Machine-learning estimates for real and hypothetical materials (not calculations):

Ga2Mg3O20Si7 [Pbam] by ML-r2SCANh => formation energy from the elements -2.9 eV per atom
As2O6Pb [P-31m], (2-1-12) surface, from the bulk band edges by ML-r2SCAN => ionization potential 7.1 eV
Mo(111) contact to monolayer GaS by ML-r2SCAN+rVV10 with HSE06 band edges (remark: this method failed a lab check) => n-type Schottky barrier height 1.0 eV
molybdenum-zirconium-hafnium metallic glass (81 at.% Mo, 11 at.% Zr and 8 at.% Hf) by ML-r2SCAN (remark: a learned potential made the glass) => dens. 9.9 g/cm^3
Ca2Hf6O16Th [R-3] by ML-r2SCAN => bulk modulus B_0 183 GPa
Nb3Zr [Cmcm], (110) surface by ML-r2SCAN => work function φ 3.8 eV
Ta7Nb14N24 [P21/m] by ML-r2SCAN, quasi-harmonic to first order => mean linear thermal expansion coefficient at room temperature from r2SCAN 6 ppm/K
crystalline Nb3AuN4 electrode on Al2O3 by ML-r2SCAN (remark: a learned potential made the glass) => work of adhesion W_ad for rigid separation 1.3 J/m^2